Surrogate-model predictions

Formula  Method  Separation work [J m-2]
Hf5Si3(10-10) [P6_3/mcm]/Ta3B2(110) [P4/mbm]  surrogate r2SCAN+rVV10  5.3